A machine-learned model estimated all of the following values to approximate the stated functional; they are not calculations or measurements. Some random noise has been added.

In the case of a single Li interstitial next to the Si_Te substitutional defect in CdTe (F-43m), the binding energy (energy released when two neutral defects form a neutral pair) from surrogate HSE06 is 1.3 eV.
What does surrogate HSE06 give for the neutral-state binding energy of a pair of adjacent defects in zinc-blende GaAs comprising the C-on-As substitution and the Pd_i defect? about 0.9 eV.
According to surrogate HSE06, the defect-pair binding energy for one H atom in place of a host S atom directly beside an added Au atom on top of the layer in monolayer MoS2 (remark: all defects neutral) equals 1.46 eV.
For the Mo adatom paired with one Ta atom adsorbed on the sheet at nearest-neighbour distance in monolayer MoS2 (remark: all defects neutral), surrogate HSE06 gives the binding energy as 0.9 eV.
The short answer is that the surrogate HSE06 defect-pair binding energy (all species neutral, positive for attraction) for substitutional Ta on the Al site in the first coordination shell of a single O vacancy in rhombohedral LaAlO3 is -0.2 eV.
The short answer is that the surrogate HSE06 defect binding energy (pair and separate parts all uncharged, positive means bound) for the nearest-neighbour pair of the Ni_i defect and one As atom in place of a host O atom in wurtzite BeO is 6.63 eV.
The entry for the 1NN complex of an added H atom on top of the layer with substitutional Cl on the Se site in monolayer WSe2 (remark: all defects neutral) records the surrogate HSE06 defect-defect binding energy as 0.6 eV.
